README: all listed values are machine-learned estimates of what the stated method would give and should not be cited as calculations or measurements. Some random noise has been added.

Going by surrogate DFT-r2SCAN, the interface segregation energy (lowest-energy interface site minus semiconductor bulk site) for P substituting for Ge at the interface of Ge(100) with an overlayer of Ni₃Si (remark: an idealized interface) should be -1.7 eV.
Surrogate DFT-r2SCAN puts the interface segregation energy (lowest-energy interface site minus semiconductor bulk site) for the NbO/Si(111) heterointerface hosting a single S atom replacing Si (remark: an idealized interface) at -2.9 eV.
The surrogate DFT-r2SCAN result for the dopant segregation energy (positive if the dopant prefers the semiconductor interior to every interface site) of the N_i defect located at the SiGe(100)/a-Nb₀.₉Ti₀.₁O₂.₄₅ boundary (remark: an idealized interface; a learned potential made the glass) is -1.7 eV.
Surrogate DFT-r2SCAN predicts the minimum segregation energy (interface minus semiconductor interior, at the most favourable site) for the V₃Ge/Si(100) interface with substitutional B on the Si site (remark: an idealized interface) to be about -1.3 eV.
The surrogate DFT-r2SCAN data give the segregation energy per atom (most stable interface position minus a position inside the semiconductor) for Zr at an interstitial site at the plane of contact between Ni and Si(100) (remark: an idealized interface) as about -3.68 eV.
We report the surrogate DFT-r2SCAN dopant segregation energy for an extra Fe atom between lattice sites at the junction of Hf and Si(110) (remark: an idealized interface) as -2.5 eV.
With exchange and correlation described by surrogate DFT-r2SCAN, the dopant segregation energy for the Mo interstitial at the interface of Si(100) with an overlayer of BaSi (remark: an idealized interface) is about -0.8 eV.
